A fitted model's guesses for materials that may not exist (not calculations)

ML-HSE06 run on MgP5O10 (P1) finished: electronic permittivity = 2.7
ML-PBEsol run on ZrTi₂Mo₉C₁₂ (R3̄m, No. 166) finished: phonon-limited resistivity at 300 K = 40 μΩ cm
ML-DD-RSH-CAM run on K3GaAs2 (P-1), interstitial K (remark: further charges may be stable) finished: transition level above valence band (+1/0) = 1.5 eV
ML-r²SCAN+rVV10 run on LiHfNi₄ (F4̄3m, No. 216) finished: shear modulus = 82 GPa
ML-r²SCAN+rVV10 with HSE06 band edges run on K₂Cu₂US₄ (C2/m, No. 12), substitutional niobium on the uranium site, at the allowed chemical potentials that minimize its formation energy (remark: further charges may be stable) finished: formation energy with Fermi level in mid gap = 0.9 eV
ML-r²SCAN and r²SCAN+rVV10 run on CaZnP (C2/m) finished: electronic permittivity = 10
ML-r2SCAN run on Fe₁₄IrSi (Cmmm, No. 65) finished: energy of formation = -0.1 eV/atom
ML-r2SCAN run on (112̄0)-oriented Y₄Sc₁₄As₃P₁₅ surface (P6₃22, No. 182) finished: surface energy = 1.2 J/m2
ML-r²SCAN+rVV10 run on (101)-oriented BaCaSn surface (Pnma, No. 62) finished: ionization energy = 2.6 eV
ML-r2SCAN run on Al₂GeO₅ (P1̄, No. 2) (remark: without LO-TO splitting) finished: top optical phonon = 882 cm-1
an ML model of a dielectric-dependent hybrid+SOC run on Pb₀.₅Sr₀.₅TiO₃/BiSc₀.₇₅Al₀.₂₅O₃ heterostructure, pseudomorphic on NaTaO₃(001) (remark: this method failed a lab check) finished: hole barrier from the first layer into the second = 0.2 eV
ML-r²SCAN+U run on SrInO₃ (P2₁/m, No. 11) finished: hole mass = 4 m_e
ML-HSE06 run on SnHf4O9 (P321) finished: energy of formation = -3.2 eV/atom
ML-r2SCAN run on LiMgNi2Al3 (I4mm) finished: predicted band gap = 0.0 eV
ML-r2SCAN run on Ca₄Pt₂AgAu (R3̄m, No. 166) finished: energy of formation = -0.8 eV/atom
ML-r2SCAN run on ZrO₂ with an AlSi₃ metal gate, interfacial oxygen 4.5 nm⁻² (remark: a learned potential made the glass; this method failed a lab check) finished: effective work function = 3.7 eV